These calculated values have been blurred a little, so none is exact.

Method: approximate r²SCAN (Ansatz, unrelaxed); property: ΔSBH for electrons; structure: B for Si in plane 4 (site 1, with 4 Si as neighbours) at a contact of amorphous Ti0.50Si0.50 on Si, sample 1; value: 0.59 eV.
The entry for the C-on-Si substitution with 6 Ti and 1 Si neighbours in the film of the a-Ti0.50Si0.50-on-Si contact (site 10, sample 17) records the approximate HSE06+SOC ΔSBH for electrons as about -0.04 eV.
For reference, the approximate r²SCAN (VASP, unrelaxed, k points: 2) ΔSBH for electrons for the As-doped a-Ti0.50Si0.50/Si contact (sample 14, dopant on Si site 1 in plane 4, with 4 Si neighbors) is -0.5 eV.
With approximate r²SCAN (Ansatz, unrelaxed), the ΔSBH for electrons for the S-doped a-Ti0.50Si0.50/Si contact (sample 1, dopant on Si site 4 in plane 5, with 4 Si neighbors) is about -0.25 eV.
Using approximate HSE06+SOC, we find that the ΔSBH for electrons for P substituting for Ge in plane 2 (site 3, 1 Ge and 3 Si neighbors) at the a-Ti0.33(Si,Ge)0.67/Si0.5Ge0.5 interface, sample 3 is about -0.8 eV.
Property: ΔSBH for electrons; system: the Sn-for-Ge substitution at plane 5, site 8 (1 Ge + 3 Si coordination) in wide sample 2 of the a-Ti0.50(Si,Ge)0.50-on-Si0.5Ge0.5 contact; approximate r²SCAN (VASP, relaxed) value: about 0.10 eV.
The approximate r²SCAN (VASP, relaxed) data give the ΔSBH for electrons for As substituting for Ge in plane 2 (site 3, 1 Ge and 3 Si neighbors) at the a-Ti0.50(Si,Ge)0.50/Si0.5Ge0.5 interface, sample 11 as -0.62 eV.
The table lists the approximate r²SCAN (VASP, relaxed) ΔSBH for electrons for In for Ge in plane 2 (site 3, with 1 Ge and 3 Si as neighbours) at a contact of amorphous Ti0.33(Si,Ge)0.67 on Si0.5Ge0.5, sample 3 as about 0.2 eV.
